Output of a DFT surrogate for possibly hypothetical materials.

Calculations on amorphous Zr at 3.464 g/cm³ with ML-r2SCAN+rVV10 (remark: a learned potential made the glass) yield a formation energy of 0.28 eV/atom.
With an ML model of a learned potential, we obtain for amorphous 67SiO2·24.9SrO·8.1Sc2O3 a density of 3.02 g/cm³.
With ML-DFT-r2SCAN, we obtain for Pd2B (space group Pmmn) a resistivity at 300 K of 11.2 μΩ cm.
Calculations on BaYPd2Al4 (space group Amm2) with ML-DFT-r2SCAN yield a shear modulus of 35.6 GPa.
Calculations on bilayer HfVS4 with ML-r2SCAN+rVV10 (remark: this method failed a lab check) yield a work of separation of 0.314 J/m².
Calculations on ZnZrO3 (space group P6_3mc) with ML-r2SCAN+rVV10 yield a formation energy of -2.83 eV/atom.
With ML-DFT-r2SCAN, we obtain for a dilute Zn impurity in Ir (space group Fm-3m) a heat of solution from its element of -0.20 eV.
With ML-r2SCAN+rVV10 with HSE06 band edges, we obtain for a film of Cu (111) on Li3P (0001) (remark: this method failed a lab check) an electron barrier of 0.04 eV.
With ML-DFT-HSE06, we obtain for F3NbO4·6H2O (space group R3) an electronic permittivity of 2.29.
Calculations on a Mg2RhIr3S8(0001) slab (space group P31m) with ML-DFT-r2SCAN yield an ionization potential of 4.28 eV.
With ML-DFT-r2SCAN, we obtain for AlGaS3 (space group Cc) a bulk modulus of 36.6 GPa.
Calculations on the Co (0001)/Na2O (111) interface with ML-r2SCAN+rVV10 with HSE06 band edges yield an electron barrier of 2.55 eV.